Predictions of a model fitted to DFT for known or invented materials (not simulated directly)

1. triclinic Ba24H22Na2O12P4 [P-1, triclinic]: ML-r2SCAN+rVV10 estimated band gap 1.48 eV
2. trigonal Ba3MgGe2O9 [P-3m1, trigonal]: ML-r2SCAN+U estimated band gap 0.00 eV